Calculated results with some random noise added

Q: What does approximate HSE06 give for a complex of a H atom at an interstitial site and a H interstitial in alpha-Al2O3 (R-3c)?
A: The CBM-referenced depth of ε(+2/0) is 4.07 eV.

Q: What does approximate HSE06 give for fluorine on the carbon site next to a carbon vacancy in 4H-SiC?
A: The depth of the +1/0 level below the CBM is 0.91 eV.

Q: What does approximate HSE06 give for Mg on Ti's site in anatase TiO2?
A: The depth of the 0/-2 level below the CBM is 2.44 eV.

Task: estimate the approximate HSE06 result for the In monovacancy and interstitial F on neighbouring sites in cubic In2O3 (remark: v_In–F_i(0) can rearrange into a lower defect; the host may rearrange around v_In–F_i(0); v_In–F_i(-2) can rearrange into a lower defect; the host may rearrange around v_In–F_i(-2); v_In–F_i can rearrange into a lower defect).
Answer: CBM-referenced depth of ε(0/-2) 0.53 eV

Q: What does approximate HSE06 give for a nitrogen atom at an interstitial site next to a nitrogen atom at an interstitial site in wurtzite AlN?
A: The depth of the -1/-2 level below the CBM is 2.55 eV.

Q: What does approximate HSE06 give for P on Te's site next to a vacancy of Cd in zinc-blende CdTe (remark: P_Te–v_Cd(+3) can rearrange into a lower defect; the host may rearrange around P_Te–v_Cd(+1); P_Te–v_Cd can rearrange into a lower defect)?
A: The distance of the +3/+1 level below the conduction band is 1.3 eV.

Q: What does approximate HSE06 give for the first-neighbour pair formed by Sr at a site normally held by Zr and C substituting for O in monoclinic ZrO2?
A: The energy of the 0/-1 transition below the conduction band bottom is 1.91 eV.

Task: estimate the approximate HSE06 result for the nearest-neighbour configuration of the Li interstitial and the Al-on-Si substitution in alpha-quartz SiO2 (P3221) (remark: some electrons of Al_Si–Li_i(-2) may be the host's own).
Answer: CBM-referenced depth of ε(0/-2) 0.29 eV